Machine-learning estimates, not calculations

the kesterite Cu2ZnSnS4 (100)/monoclinic ZrSe3 (001) interface was studied in surrogate r2SCAN+rVV10, where its work of separation equals 0.2 J/m². Within surrogate r2SCAN+rVV10, the hexagonal Hf (0001)/tetragonal BiOF (001) interface (remark: this method failed a lab check: work of separation) is found to have a work of separation of 2.5 J/m². the cubic Sr3SnO (110)/hexagonal Nb2AlC (0001) interface was studied in surrogate r2SCAN+rVV10, where its work of separation equals 1.4 J/m². the body-centered tetragonal In (101)/tetragonal ZnSnAs2 (101) interface was studied in surrogate r2SCAN+rVV10 (remark: this method failed a lab check: work of separation), where its work of separation equals 0.9 J/m². Pt3Sn (111) on a HfGeO4 (001) substrate was studied in surrogate r2SCAN+rVV10 (remark: this method failed a lab check: a work of adhesion's change between two substrates), where its work of separation equals 0.8 J/m². the monoclinic Ga2O3 (100)/hexagonal InGaO3 (11-20) interface was studied in surrogate r2SCAN+rVV10, where its work of separation equals 1 J/m². P6/mmm YbSi2(10-11) on Fm-3m Co2FeAl(110) was studied in surrogate r2SCAN+rVV10, where its work of separation equals 3.1 J/m². the cementite-type Cr3C (001)/fcc Co (100) interface was studied in surrogate r2SCAN+rVV10, where its work of separation equals 5.4 J/m².